ML-r2SCAN+rVV10 gives a (01-14) slab of trigonal SnSe5 (P-3m1, No. 164) a surface energy γ of 0.27 J/m2. ML-r2SCAN+rVV10 predicts that amorphous Ge34As7P34Te25 (remark: a learned potential made the glass) has a Young's modulus E of 36.3 GPa. ML-HSE06+SOC predicts that the AlSb0.375As0.625/Ga0.125Al0.875As heterojunction, pseudomorphic on Ge(110) (remark: this method failed a lab check) has a conduction band discontinuity ΔEc (positive if higher in Al0.875Ga0.125As) of 0.24 eV. ML-LDA gives a (211) slab of cubic Sc4Rh7Ge6 (Im-3m, No. 229) a surface energy γ of 2.04 J/m2. ML-r2SCAN+U gives RaCoHf2O8 (P-3) a hole effective mass mp* of 3.4 m_0. ML-r2SCAN predicts that orthorhombic MgSiAs2 (Pna21, No. 33) has a lattice contribution to the thermal conductivity at 300 K (directional average, single isotope per element, r2SCAN + BTE) of 16.6 W/m-K. ML-r2SCAN with HSE06 band edges gives the C_N defect in cubic InGa3N4 (P-43m, No. 215) (remark: further charges may be stable) a (1-/0) level relative to the valence band maximum of 0.93 eV. ML-r2SCAN gives Al and Cr on each other's sites in CrPd6Al (Cmmm) (charge: 0) an energy required to interchange two atoms on nearby lattice sites of 0.05 eV. ML-r2SCAN predicts that CsTi2CuPdAu4 (R3m) has an estimated VBM–CBM gap of 0.00 eV. ML-HSE06 gives rhombohedral Li2TiS3 (R-3, No. 148) a static dielectric constant ε0 of 44.3. ML-HSE06 predicts that KAgGeO3 (Pna21) has an electronic part of the relative permittivity (εel) of 3.11. ML-r2SCAN with HSE06 band edges gives the V_Ag defect in monoclinic AgRhGe2O6 (C2/c, No. 15) (remark: further charges may be stable) a (1-/0) level relative to the valence band maximum of 0.84 eV.